Estimates from a network trained on simulations for possibly hypothetical materials

Calculations on an isolated Ti impurity in cubic elemental ruthenium (space group Fm-3m, #225) with ML-r2SCAN yield an enthalpy of solution from the pure element of -1.5 eV.
With ML-r2SCAN+U and HSE06, we obtain for orthorhombic Cr1 S4 Tm2 (space group Pca2_1, #29) an ion-clamped dielectric constant of 7.1.
Calculations on triclinic Li1 O12 Ra4 Te3 Tl1 (space group P1, #1) with ML-HSE06 yield a predicted Eg of 3.4 eV.
With ML-r2SCAN with HSE06's shift, we obtain for (B2O3)0.333(SiO2)0.533(SnO2)0.133 glass (remark: a learned potential made the glass; this method failed a lab check) a predicted Eg (Tauc) of 5.7 eV.
With ML-HSE06 + SOC, we obtain for GaSb/In0.875Al0.125As on InP(001) (remark: this method failed a lab check) a valence-band edge of GaSb above that of In0.875Al0.125As of 0.8 eV.
Calculations on rhombohedral Co8 V1 Y3 (space group R3m, #160) with ML-r2SCAN yield a ΔEf of 0.0 eV atom⁻¹.
Calculations on Im-3m Nb(100) on P63/m Si3Sb4(10-10), fit 3 with ML-r2SCAN+rVV10 (remark: this method failed a lab check) yield an interface separation energy of 3.2 J m-2.
Calculations on amorphous S69Al31 oxynitride with 36% N with ML-r2SCAN with HSE06's shift (remark: a learned potential made the glass; this method failed a lab check) yield a predicted Eg (Tauc) of 4.7 eV.
With an ML model of the study of adsorption in HSE06 (starting from r2SCAN+rVV10's structures), we obtain for the orthorhombic bismuth indate (302) surface (space group Pcca, #54) a ΔE_ads(CO) at the HSE06 level of -0.2 eV.
With ML-r2SCAN, we obtain for a neutral O vacancy in Ba3Sc2Ge2As2O5 (space group I4/mmm) (O-rich) an E_form of 5.9 eV.
Calculations on (Al2O3)0.215(In2O3)0.174(SnO2)0.306(ZnO)0.306 glass with ML-r2SCAN+rVV10 (remark: a learned potential made the glass) yield a ρ of 5.5 g/cc.
With ML-r2SCAN+rVV10, we obtain for 1L phosphorene on a gallium(010) electrode an unrelaxed work of adhesion of 1.1 J m-2.
Calculations on (SiO2)0.87(Ta2O5)0.13 glass with ML-r2SCAN (remark: a learned potential made the glass) yield a low-frequency dielectric constant of 5.7.
Calculations on an InxGa1−xSb (x = 0.1875)/GaAs1−xSbx (x = 0.4375) heterostructure, pseudomorphic on AlAs0.25Sb0.75(001) with ML-HSE06 + SOC (remark: this method failed a lab check) yield a valence-band edge of In0.1875Ga0.8125Sb above that of GaAs0.5625Sb0.4375 of 0.3 eV.
Calculations on the orthorhombic Au1 Ca4 N2 (001) surface (space group Cmcm, #63) with ML-r2SCAN yield a surface energy of 0.7 J m-2.
With ML-r2SCAN+rVV10 with HSE06 band edges, we obtain for monolayer GaSe on TiS2 (remark: this method failed a lab check) an n-type Schottky barrier height of 2.4 eV.
Calculations on Sr on the Rb site in rhombohedral Bi1 O3 Rb1 (space group R-3, #148) with ML-r2SCAN with HSE06 band edges (remark: further charges may be stable) yield an E(1-/0) - E_VBM of 2.5 eV.
With ML-HSE06 + SOC, we obtain for an InxGa1−xAs (x = 0.1875)/AlxGa1−xAs (x = 0.5625) heterostructure, pseudomorphic on In0.25Al0.75As(001) (remark: this method failed a lab check) a conduction-band edge of Al0.5625Ga0.4375As above that of In0.1875Ga0.8125As of 0.6 eV.
Calculations on Pt(001) on YF3(111) (β-YF3 structure) with ML-r2SCAN+rVV10 (remark: this method failed a lab check) yield a work of interfacial separation per unit area of 0.6 J m-2.
With ML-r2SCAN, we obtain for an isolated Hf impurity in cubic elemental tantalum (space group Im-3m, #229) an enthalpy of solution from the pure element of 0.5 eV.
With ML-r2SCAN, we obtain for W3Ti on amorphous Al2O3 (remark: a learned potential made the glass) an unrelaxed W_sep of 3.0 J m-2.
With ML-HSE06, we obtain for tetragonal O28 Pd3 Re2 Ti9 (space group P-42_1m, #113) a predicted Eg of 1.8 eV.
With ML-r2SCAN, we obtain for Zn2SnSiP4 (space group I-42m) (remark: without LO-TO splitting) a highest Γ-point phonon frequency of 475 cm⁻¹.
Calculations on monoclinic Al1 K1 O12 P1 Pa3 (space group Cc, #9) with ML-r2SCAN+rVV10 yield a predicted Eg of 3.0 eV.
With ML-r2SCAN, we obtain for a pair of Bi_Au and Au_Bi antisite defects in monoclinic Au2 Bi2 Cs1 (space group C2/m, #12) (charge: 0) an energy cost of swapping two nearby atoms of 0.8 eV.
With ML-r2SCAN, we obtain for rhombohedral Ag3 Na2 Tl1 (space group R-3m, #166) a bulk modulus K of 45 GPa.
Calculations on monolayer Bi2Se3 on Fe(110) with ML-r2SCAN+rVV10 with HSE06 band edges (remark: this method failed a lab check) yield an n-type Schottky barrier height of -0.6 eV.
With ML-DD-RSH-CAM, we obtain for F on Se's site in Nb2Pd3Se8 (space group Pbam) (remark: further charges may be stable) an E(0/1+) - E_VBM of 0.6 eV.
With ML-r2SCAN, we obtain for orthorhombic Br3 Ca3 Cl9 Cs3 K2 Na1 (space group Cmc2_1, #36) a rigidity modulus of 9 GPa.
Calculations on tetragonal Pb1 Te3 (space group P-42_1m, #113) with ML-r2SCANh yield an ion-clamped dielectric constant of 19.
Calculations on Mg4Zr6V9W3Au2 (space group R-3m) with ML-r2SCAN yield a rigidity modulus of 49 GPa.
Calculations on tetragonal As2 Ba1 Se4 (space group P4/mmm, #123) with ML-r2SCAN+rVV10 yield a predicted Eg of 0.5 eV.